Surrogate-model predictions for possibly hypothetical materials (not simulated directly):

When tin replacing indium in CdInPS [R3m] is calculated with ML-DD-RSH-CAM (remark: further charges may be stable), the (+1/0) thermodynamic transition level above the valence band edge is 1.8 eV.